## wurtzite-kesterite Ag2ZnSiS4
ML-r2SCAN+rVV10 and r2SCAN results
largest thickness coupling k2: 1.41 %

## Ti4ZnSi5 (space group P4/mmm)
ML-r2SCAN results
reflectance (650 nm): 53.1 %

## Sc6Al2GaSb3 (space group P3m1)
ML-r2SCAN results
width of hyperbolic range: 0.000 eV

## BaZnRa2O7 (space group Ama2)
ML-HSE06 results
refractive index: 1.85

## TiMoB (space group Cmcm)
ML-r2SCAN results
reflectance (633 nm): 55.0 %

## stannite Ag2ZnGeS4, 300 K
ML-r2SCAN+rVV10 results
lattice thermal conductivity (c): 0.78 W/(m K)

## Na2CdSiTe2Se2 (space group Fmm2), (100) surface, from the bulk band edges
ML-r2SCAN results
electron affinity: 3.98 eV

## SrAgF3 (space group Pnma)
ML-r2SCAN and r2SCAN+rVV10 results
ionic permittivity: 6.7

## K2PtSeO6 (space group Cmce)
ML-r2SCAN results
highest longitudinal phonon frequency at gamma: 844 cm-1

## MoTe2(001) [P2_1/m] deposited on Ta3Ni(100) [P4_2/n]
ML-r2SCAN+rVV10 results
contact potential: 0.51 eV

## CaTa2SbO4 (space group C2/c)
ML-r2SCAN+U results
elastic constant (C12): 87 GPa

## Co2InAlO6 (space group P2_1/m)
ML-r2SCAN+U results
volume: 9.95 Å³ per atom